Formula, Space group, System, Theory, Remark, Result
amorphous Hf77Si23 oxide, -, -, ML-r2SCAN with HSE06's shift, a learned potential made the glass; this method failed a lab check, estimated Tauc gap 5.68 eV
crystalline Ta3V on amorphous ZrO2, -, -, ML-DFT (r2SCAN), a learned potential made the glass; this method failed a lab check, effective work function 3.68 eV
Al (111) contact to single-layer GaS, -, -, ML-r2SCAN+rVV10, -, unrelaxed work of separation 0.30 J/m²
amorphous Mg57Ge23Nb20 oxide, -, -, ML-r2SCAN+rVV10, a learned potential made the glass, formation energy -2.64 eV/atom
CdSn2S3, Fdd2, "(100) surface, from the bulk band edges", ML-DFT (r2SCAN), -, ionization energy 4.86 eV
tetragonal Ba₂GeSc₄S₁₀, P4₂/mbc, -, ML-r2SCAN+rVV10, -, formation energy -1.98 eV per atom
orthorhombic Rb₂AgTaS₄, Fddd, -, ML-r2SCAN+rVV10, -, hole mass 1.93 m_e
4H-SiC/a-Sc₀.₇Tm₀.₃O₀.₉₁N₀.₃₉ interface, -, -, ML-r2SCAN with hybrid band edges, a learned potential made the glass; this method failed a lab check; 4f levels left out, electron barrier 0.02 eV
rhombohedral Ga₄C₃, R3̄m, -, ML-r2SCAN+rVV10, -, shear modulus 103 GPa
monoclinic Sr₆SeTe₅, C2/m, "substitutional oxygen impurity at the strontium site, in the growth that favours it most", ML-r2SCAN+rVV10 with HSE06 band edges, further charges may be stable, formation energy with Fermi level in mid gap 2.80 eV
"junction between Ga₀.₃₁₂₅In₀.₆₈₇₅P and Ga₀.₇₅In₀.₂₅As, (001) orientation, at the in-plane lattice constant of AlAs₀.₇₅Sb₀.₂₅", -, -, ML-HSE06 + spin-orbit coupling, this method failed a lab check, hole barrier from the first layer into the second -0.42 eV
Zn0.4375Cd0.5625Se/In0.25Al0.75Sb on GaP0.125Sb0.875(001), -, -, ML-HSE06 + spin-orbit coupling, this method failed a lab check, electron barrier from the first layer into the second 0.92 eV
tetragonal MgHfN₂, I4₁/amd, substitutional tantalum impurity at the hafnium site, ML-hybrid DFT (HSE06), further charges may be stable, transition level above valence band (+1/0) 1.79 eV
tetragonal Fe₃Pt₂Au (110) surface, P4/mmm, -, ML-RPBE, -, adsorption energy of OH by RPBE -0.27 eV
VIr₃/α-Ga₂O₃ (0001) Schottky junction, -, -, ML-r2SCAN with HSE06 band edges, this method failed a lab check, electron barrier 0.89 eV
CdTe (110)/SnS (100) heterojunction, -, -, ML-r2SCAN+rVV10 with HSE06 band edges, -, valence offset (film less substrate) -0.64 eV
"glassy Zn–Si–In–Sn–O (23.5 at.% Zn, 9.7 at.% Si, 5 at.% In, 3.8 at.% Sn and 58 at.% O)", -, -, ML-r2SCAN+rVV10, a learned potential made the glass, Young's modulus 93 GPa
tetragonal Pb₂ZrGeO₆, P4mm, "substitutional nitrogen impurity at the oxygen site, in the growth that favours it most", ML-r2SCAN with HSE06 band edges, further charges may be stable, formation energy with Fermi level in mid gap 2.70 eV
AcCrSe3, Pnma, -, "ML-r2SCAN, without spin-orbit coupling, over all directions", -, electron effective mass 0.60 electron masses
AlGaAs₂/a-Hf₀.₉Y₀.₁O₁.₉₅ interface, -, -, ML-r2SCAN with hybrid band edges, a learned potential made the glass; this method failed a lab check, electron barrier 1.34 eV
tetragonal BaPtNiSn₂, P4/nmm, -, ML-DFT (r2SCAN), -, bulk modulus 82 GPa
trigonal RaCa₂Sb₂, P3̄m1, -, ML-DFT (r2SCAN), -, shear modulus 17.3 GPa
glassy AlCoN (atomic ratio Al:Co:N = 20:12:68), -, -, ML-DFT (r2SCAN), a learned potential made the glass; the modulus is about 15% above a fully relaxed glass's, Young's modulus 109 GPa
AgZnYS3, Cm, -, ML-hybrid DFT (HSE06), -, electronic permittivity 5.58